Surrogate-model predictions

orthorhombic YSi(010)/tetragonal Mn<sub>2</sub>Au(001) interface
functional: ML-estimated r2SCAN+rVV10
interfacial work of separation: 2.29 J/m2

cubic NiAl(110)/hexagonal CrSb(0001) interface
functional: ML-estimated r2SCAN+rVV10
interfacial work of separation: 2.15 J/m2

cubic Ta(110)/tetragonal In(001) interface
functional: ML-estimated r2SCAN+rVV10
interfacial work of separation: 2.69 J/m2

orthorhombic RuB<sub>2</sub>(100)/tetragonal Sn(110) interface
functional: ML-estimated r2SCAN+rVV10
interfacial work of separation: 2.07 J/m2

P213 RhSi(110) on Pnma Sb2Se3(100)
functional: ML-estimated r2SCAN+rVV10
remark: this method failed a lab check: work of separation
interfacial work of separation: 0.7 J/m2

hexagonal TiSe(10-10)/cubic Li<sub>2</sub>S(111) interface
functional: ML-estimated r2SCAN+rVV10
remark: this method failed a lab check: work of separation
interfacial work of separation: 0.28 J/m2

hexagonal AlTi<sub>4</sub>N<sub>3</sub>(0001)/tetragonal ZrH<sub>2</sub>(112) interface
functional: ML-estimated r2SCAN+rVV10
interfacial work of separation: 2.89 J/m2

cubic TiIr<sub>3</sub>(100)/rhombohedral RbErS<sub>2</sub>(10-11) interface
functional: ML-estimated r2SCAN+rVV10
remark: this method failed a lab check: work of separation
interfacial work of separation: 1.52 J/m2

hexagonal Ni<sub>3</sub>N(0001)/rhombohedral Bi<sub>4</sub>Te<sub>3</sub>(10-14) interface
functional: ML-estimated r2SCAN+rVV10
remark: this method failed a lab check: work of separation
interfacial work of separation: 2.35 J/m2

hexagonal AlB<sub>2</sub>(10-11)/rhombohedral GeTe(11-20) interface
functional: ML-estimated r2SCAN+rVV10
remark: this method failed a lab check: work of separation
interfacial work of separation: 0.9 J/m2

Ag(111)/C40-type TaSi<sub>2</sub>(11−21)
functional: ML-estimated r2SCAN+rVV10
remark: this method has passed no lab check, and failed one on pairs that react
interfacial work of separation: 2.22 J/m2

Fm-3m Pd(110) on P4/mbm YB4(100)
functional: ML-estimated r2SCAN+rVV10
interfacial work of separation: 4 J/m2

cubic TaC(100)/hexagonal LaGa<sub>2</sub>(10-12) interface
functional: ML-estimated r2SCAN+rVV10
interfacial work of separation: 1.77 J/m2

Os(0001)/rutile-type SnO<sub>2</sub>(100)
functional: ML-estimated r2SCAN+rVV10
remark: this method failed a lab check: a work of adhesion's change between two substrates
interfacial work of separation: 1.87 J/m2

Fm-3m LaP(100) on Pbca PdSe2(001)
functional: ML-estimated r2SCAN+rVV10
interfacial work of separation: 0.8 J/m2

cubic TmAu(111)/TiSi<sub>2</sub>(010) [Cmcm] interface
functional: ML-estimated r2SCAN+rVV10
interfacial work of separation: 2.75 J/m2